Estimates from a network trained on simulations for real and hypothetical materials (not first-principles results):

InTaSe glass (atomic ratio In:Ta:Se = 30:13:57) was studied in ML-DFT (r2SCAN) (remark: a learned potential made the glass), where its static dielectric constant equals 22. In3Nb3Co10Rh4 (Amm2) was studied in ML-DFT (r2SCAN), where its plasma frequency equals 2.2 eV. Within ML-DFT (r2SCAN), C and Te on each other's sites in Y2C2Te (I41/amd) (charge: 0) is found to have an energy to exchange two nearby atoms of 5.1 eV. Within ML-HSE06 with spin–orbit coupling, the interface of GaAs with In₀.₀₆₂₅Al₀.₈₇₅Ga₀.₀₆₂₅P (substrate: GaAs(110)) (remark: this method failed a lab check) is found to have a hole barrier from the first layer into the second of 0.9 eV.